Calculated results with some random noise added

## wurtzite GaN (P63mc), first-neighbour pair formed by Fe at a site normally held by Ga and Al occupying one Ga site
approximate HSE06 results
pair binding energy at total charge -1: 0.25 eV

## 4H-SiC, Mg occupying one Si site as a nearest neighbour of the Ti_Si substitutional defect
approximate HSE06 results
binding energy (positive if they attract) (Mg_Si(0) + Ti_Si(0) → Mg_Si–Ti_Si(0)): 0.73 eV

## monoclinic HfO2, complex of a H_i interstitial and an extra, interstitial O atom
approximate HSE06 results
association energy for H_i(+1) + O_i(+1) → H_i–O_i(+2): -0.04 eV

## low quartz (SiO2), substitutional B on the Si sublattice next to N substituting for O
approximate HSE06 results
binding energy of the -1 complex: -0.07 eV

## germanium, N_Ge-H_i complex
approximate HSE06 results
binding energy (positive if they attract) (N_Ge(-1) + H_i(+1) → N_Ge–H_i(0)): 1.94 eV

## bulk 2H-MoS2, extra H atom between lattice sites paired with the Nb-on-Mo substitution at nearest-neighbour distance
approximate HSE06 results
binding energy with pair and constituents neutral: 1.51 eV

## Hf0.5Zr0.5O2 in hafnia's polar orthorhombic form, with Hf and Zr in alternate (001) planes, nearest-neighbor pair of a Sc_Hf substitution and carbon in place of one oxygen atom
approximate HSE06 results
remark: the host may rearrange around C_O–Sc_Hf(+5); C_O–Sc_Hf(+5) may not be converged; the host may rearrange around C_O(+6); C_O(+6) may not be converged
binding energy (positive if they attract) (C_O(+6) + Sc_Hf(-1) → C_O–Sc_Hf(+5)): 1.39 eV

## rutile SnO2, one Sb atom in place of a host Sn atom with a vacancy on the O sublattice as its nearest neighbour
approximate HSE06 results
binding energy evaluated at mid-gap: -1.06 eV

## silicon, substitutional C on the Si sublattice beside substitutional As on the Si sublattice
approximate HSE06 results
binding energy (Fermi level at mid-gap): -0.6 eV

## wurtzite ZnO (P63mc), Ag atom occupying a Zn site next to interstitial Li
approximate HSE06 results
complex binding energy, Ag_Zn(-1) + Li_i(+1) → Ag_Zn–Li_i(0): 1.04 eV

## β-Ga2O3, substitutional beryllium on the gallium sublattice paired with a Ti_Ga substitution
approximate HSE06 results
binding energy of the pair in charge state +1: 0.12 eV

## hafnon, HfSiO4, N on the O site paired with Y replacing a Hf atom
approximate HSE06 results
E_B (neutral): 1.29 eV

## cubic BN, nearest-neighbour pair of an extra H atom between lattice sites and an empty N lattice site
approximate HSE06 results
remark: v_N–H_i(-1) can rearrange into a lower defect; v_N–H_i can rearrange into a lower defect; v_N can rearrange into a lower defect
binding energy for v_N(0) + H_i(-1) → v_N–H_i(-1): 4.26 eV

## wurtzite AlN (P63mc), complex of substitutional Ga on the Al site and the N vacancy at nearest-neighbour separation
approximate HSE06 results
binding energy (positive if they attract) (Ga_Al(0) + v_N(-2) → Ga_Al–v_N(-2)): 1.17 eV

## zinc-blende GaAs, N on As's site next to O on As's site
approximate HSE06 results
remark: the host may rearrange around N_As–O_As(-1); the host may rearrange around O_As(-1)
Fermi-level-dependent binding energy at the conduction band's bottom: 0.03 eV

## β-Si3N4 (P63/m), C_N-V_N complex
approximate HSE06 results
binding energy (positive if they attract) (C_N(+1) + v_N(+1) → C_N–v_N(+2)): 0.26 eV

## cubic Y2O3, Ca_Y-H_i complex
approximate HSE06 results
binding energy (positive if they attract) (Ca_Y(0) + H_i(+1) → Ca_Y–H_i(+1)): 0.14 eV